Machine-learning estimates, not calculations

Formula	Functional	Remark	Work of separation W_sep [J/m2]
Pb(111) on Si3N4(0001) (β-silicon nitride structure)	ML-predicted r²SCAN+rVV10	this method failed its lab check	0.7
I-42d SiO₂(100) with a P6₃/mmc Ti(10-11) overlayer	ML-predicted r²SCAN+rVV10	this method failed a lab check: work of separation	3.1
P6₃/mmc Lu(10-11) with a Pm-3m LaSn₃(100) overlayer	ML-predicted r²SCAN+rVV10	-	2.7
P-4m2 AlGaAs₂(100) [zincblende (110)] with a P4/nmm SrHCl(001) overlayer	ML-predicted r²SCAN+rVV10	-	0.2
Pnnm RuAs2(010) on R-3c NdAlO3(10-11)	ML-predicted r²SCAN+rVV10	-	0.8
I-4 Cu₂ZnSnSe₄(100) with a Cmcm Sr₂Ta₂O₇(010) overlayer	ML-predicted r²SCAN+rVV10	-	0.3
P-3m1 CaCd₂P₂(0001) with a F-43m AlP(110) overlayer	ML-predicted r²SCAN+rVV10	-	0.8
P2₁/m In₆S₇(100) with a Pm-3m SrHg(110) overlayer	ML-predicted r²SCAN+rVV10	this method failed a lab check: work of separation	1.7
Pnnm FeAs2(010) on Fddd Ag2SO4(001)	ML-predicted r²SCAN+rVV10	-	1.2
I4₁/amd Sn(100) with a P6₃/mmc PtSn(10-10) overlayer	ML-predicted r²SCAN+rVV10	-	1.5
F-43m AlAs(110) with a C2/c V₂Se₉(110) overlayer	ML-predicted r²SCAN+rVV10	-	0.5
Fd-3m Ge(110) on P63/mmc TlInS2(10-12)	ML-predicted r²SCAN+rVV10	-	1
Fm-3m BaF₂(111) with a Fm-3m ZrB₁₂(111) overlayer	ML-predicted r²SCAN+rVV10	this method failed a lab check: work of separation	0.7
P6₃mc CdBr₂(0001) with an I4/mmm Sr₂TiO₄(110) overlayer	ML-predicted r²SCAN+rVV10	-	0.3
I4/mcm Zr2Si(101) on Fm-3m Ag(111)	ML-predicted r²SCAN+rVV10	-	2.3
Pm-3m ScPd3(100) on Pnma Ru2Si(001)	ML-predicted r²SCAN+rVV10	-	3.7
Fm-3m Rb₂TeCl₆(100) with an I4/mmm In(110) overlayer	ML-predicted r²SCAN+rVV10	this method failed a lab check: work of separation	0.2
Pnma Ca₂GeO₄(100) with an I4₁md NbAs(001) overlayer	ML-predicted r²SCAN+rVV10	this method failed a lab check: work of separation	1.5
Fm-3m TaC(100) on Fm-3m ThN(111)	ML-predicted r²SCAN+rVV10	-	2.8
Fm-3m NaF(100) with a Cmc2₁ Si₂N₂O(110) overlayer	ML-predicted r²SCAN+rVV10	-	0.9
R-3 La₄Ti₃O₁₂(10-14) with a Fm-3m Rh(100) overlayer	ML-predicted r²SCAN+rVV10	this method failed a lab check: work of separation	1.4
K(110)/shcherbinaite-type V₂O₅(001) interface	ML-predicted r²SCAN+rVV10	this method failed a lab check: a work of adhesion's change between two substrates	1.8
Immm Na₂PtO₂(010) with a Fm-3m Cu(111) overlayer	ML-predicted r²SCAN+rVV10	this method failed a lab check: work of separation	1.4
Pb(001)/W-terminated tungsten carbide-type WC(0001) interface	ML-predicted r²SCAN+rVV10	this method has passed no lab check, and failed one on pairs that react	2.4
Pm-3m Sr₃BiN(110) with an I4/mcm Nb₅Si₃(110) overlayer	ML-predicted r²SCAN+rVV10	this method failed a lab check: work of separation	1.8
R-3c NaNO₃(10-14) with an I4/mcm TlInSe₂(110) overlayer	ML-predicted r²SCAN+rVV10	-	0.3
I4/mcm TiSb₂(101) with a Fm-3m Co₂MnSi(111) overlayer	ML-predicted r²SCAN+rVV10	-	3.1
I4/m Nb4N5(100) on I4/mmm In(110)	ML-predicted r²SCAN+rVV10	-	1.3
CuAu(101)/rock salt-type LiCl(001) interface	ML-predicted r²SCAN+rVV10	this method failed a lab check: a work of adhesion's change between two substrates	0.4
R-3m Ba₃V₂O₈(0001) with a Fm-3m KI(110) overlayer	ML-predicted r²SCAN+rVV10	-	0.4
P4/nmm SnO(001) with a P-43m Cu₃NbS₄(100) overlayer	ML-predicted r²SCAN+rVV10	-	0.7
Au(111)/CrB-type NbB(111) interface	ML-predicted r²SCAN+rVV10	this method has passed no lab check, and failed one on pairs that react	2.9